Estimated by a model fitted to DFT

Within ML-r2SCAN+rVV10, an Au (111) (Fm-3m)/Yb (100) (Fm-3m) stack is found to have an ideal work of separation of 2.8 J/m2.
Ga(010) on VB(111) (CrB structure) was studied in ML-r2SCAN+rVV10 (remark: this method has passed no lab check, and failed one on pairs that react), where its ideal work of separation equals 2.7 J/m2.
Pm-3m LuPd(110) on P42/mnm ZnF2(110) was studied in ML-r2SCAN+rVV10 (remark: this method failed a lab check: work of separation), where its ideal work of separation equals 1.7 J/m2.
a CsH (100) (Fm-3m)/MgO (100) (Fm-3m) stack was studied in ML-r2SCAN+rVV10, where its ideal work of separation equals 0.3 J/m2.
Within ML-r2SCAN+rVV10, a Ta₅N₆ (10-10) (P6₃/mcm)/SrO (100) (Fm-3m) stack (remark: this method failed a lab check: work of separation) is found to have an ideal work of separation of 2.9 J/m2.
a KGa₃ (112) (I-4m2)/Na₃OCl (100) (Pm-3m) stack was studied in ML-r2SCAN+rVV10, where its ideal work of separation equals 0.9 J/m2.
a CaPtO₃ (110) (Cmcm)/C (110) (Fd-3m) stack was studied in ML-r2SCAN+rVV10, where its ideal work of separation equals 2.8 J/m2.
Within ML-r2SCAN+rVV10, P63/mmc Zr(10-10) on Pm-3m HoRh(110) is found to have an ideal work of separation of 3.1 J/m2.
Within ML-r2SCAN+rVV10, La (001) on a Ti₂N (110) (anti-rutile structure) substrate (remark: this method has passed no lab check, and failed one on pairs that react) is found to have an ideal work of separation of 2.5 J/m2.
Pnma SrRuO3(010) on Pm-3m PrHg(110) was studied in ML-r2SCAN+rVV10, where its ideal work of separation equals 4 J/m2.
Pm-3m LaMg(110) on Pm-3m SrTl(111) was studied in ML-r2SCAN+rVV10, where its ideal work of separation equals 1.4 J/m2.
Within ML-r2SCAN+rVV10, a TaN (11-20) (P-6m2)/PtCoO₂ (01-12) (R-3m) stack is found to have an ideal work of separation of 2.9 J/m2.